Rough figures, taken from calculations and perturbed at random

We ran approximate HSE06 on the B_Si-F_O associate in α-quartz SiO₂ (remark: B_Si–F_O(-2) has rearranged away from the named sites) and found that its complex binding energy for B_Si⁻ + F_O⁻ ⇌ (B_Si–F_O)²⁻ (> 0 is attractive) is -0.92 eV.
When the Hf_Zr-Y_Zr associate in monoclinic ZrO₂ (P2₁/c) is calculated with approximate HSE06, the complex binding energy for neutral pair from neutral constituents (> 0 is attractive) is -0.47 eV.
When the F_O-Ga_Sn associate in α-SnO is calculated with approximate HSE06, the complex binding energy for F_O⁺ + Ga_Sn⁺ ⇌ (F_O–Ga_Sn)²⁺ (> 0 is attractive) is 0.93 eV.
When the Bi_Ge-C_Ge associate in Ge is calculated with approximate HSE06, the complex binding energy for Bi_Ge⁺ + C_Ge⁰ + e⁻ ⇌ (Bi_Ge–C_Ge)⁰ (> 0 is attractive) is 0.44 eV.
When the Al_Hf-Sr_Hf associate in ferroelectric orthorhombic HfO₂ is calculated with approximate HSE06 (remark: the host may rearrange around Al_Hf–Sr_Hf(-1)), the complex binding energy for Al_Hf⁻ + Sr_Hf⁰ ⇌ (Al_Hf–Sr_Hf)⁻ (> 0 is attractive) is 1.47 eV.
We ran approximate HSE06 on the S_As-Si_Ga associate in CuAu-I ordered InGaAs₂ (P4̄m2) (ordered alloy structure) and found that its complex binding energy for S_As⁺ + Si_Ga⁺ ⇌ (S_As–Si_Ga)²⁺ (> 0 is attractive) is -0.08 eV.
We ran approximate HSE06 on the F_O-N_O associate in rutile GeO₂ and found that its complex binding energy for F_O⁺ + N_O⁻ ⇌ (F_O–N_O)⁰ (> 0 is attractive) is 0.82 eV.
We ran approximate HSE06 on the F_O-Y_Hf associate in hafnium zirconium oxide HfZrO₄ (Pc) (ordered alloy structure) and found that its complex binding energy for neutral pair from neutral constituents (> 0 is attractive) is 4.96 eV.
When the Nᵢ-Nᵢ associate in aluminum nitride AlN is calculated with approximate HSE06, the complex binding energy for Nᵢ⁻ + Nᵢ⁰ ⇌ (Nᵢ–Nᵢ)⁻ (> 0 is attractive) is 0.74 eV.
When the Oᵢ-Oᵢ associate in corundum (Al₂O₃) is calculated with approximate HSE06, the complex binding energy for neutral pair from neutral constituents (> 0 is attractive) is 0.42 eV.
We ran approximate HSE06 on Cl on O's site next to Mg on Ga's site in beta-Ga2O3 (C2/m) and found that its complex binding energy for Cl_O⁺ + Mg_Ga⁰ ⇌ (Cl_O–Mg_Ga)⁺ (> 0 is attractive) is 0.31 eV.
We ran approximate HSE06 on the Ge_Si-V_N associate in beta-Si₃N₄ and found that its complex binding energy for Ge_Si⁰ + V_N⁺ ⇌ (Ge_Si–V_N)⁺ (> 0 is attractive) is 1.34 eV.
When the O_N-V_N associate in gallium nitride GaN is calculated with approximate HSE06, the complex binding energy for O_N⁺ + V_N³⁺ ⇌ (O_N–V_N)⁴⁺ (> 0 is attractive) is -0.93 eV.
When the Mg_Zn-N_O associate in zinc oxide ZnO is calculated with approximate HSE06, the complex binding energy for neutral pair from neutral constituents (> 0 is attractive) is -0.5 eV.
When a vacancy of Si next to interstitial Li in diamond cubic Si (Fd-3m) is calculated with approximate HSE06, the complex binding energy for V_Si⁰ + Liᵢ⁺ ⇌ (V_Si–Liᵢ)⁺ (> 0 is attractive) is 0.36 eV.
We ran approximate HSE06 on the V_Ti-Hᵢ associate in anatase TiO₂ and found that its complex binding energy for V_Ti⁴⁻ + Hᵢ⁺ ⇌ (V_Ti–Hᵢ)³⁻ (> 0 is attractive) is 1.13 eV.
We ran approximate HSE06 on the Sr_La-Y_La associate in hexagonal La₂O₃ (P3̄m1) (remark: the host may rearrange around Sr_La–Y_La(+1); the host may rearrange around Sr_La(+1)) and found that its complex binding energy for Fermi level at the host's own trapped hole's level (> 0 is attractive) is 0.34 eV.
When Zn on Ga's site next to Zn on Ga's site in InGaZnO4 (P2/m) (an ordered alloy) is calculated with approximate HSE06, the complex binding energy for Fermi level in the middle of the gap (> 0 is attractive) is -0.42 eV.
We ran approximate HSE06 on Ge on C's site next to interstitial C in C (Fd-3m) (remark: Ge_C–C_i(-2) may not be converged) and found that its complex binding energy for Ge_C⁰ + Cᵢ²⁻ ⇌ (Ge_C–Cᵢ)²⁻ (> 0 is attractive) is 2.48 eV.
We ran approximate HSE06 on the In_Ga-V_As associate in gallium arsenide GaAs (remark: v_As can rearrange into a lower defect) and found that its complex binding energy for In_Ga⁰ + V_As⁻ + e⁻ ⇌ (In_Ga–V_As)²⁻ (> 0 is attractive) is 0.63 eV.
When the Al_Si-F_O associate in zircon-type ZrSiO₄ is calculated with approximate HSE06, the complex binding energy for neutral pair from neutral constituents (> 0 is attractive) is 6.07 eV.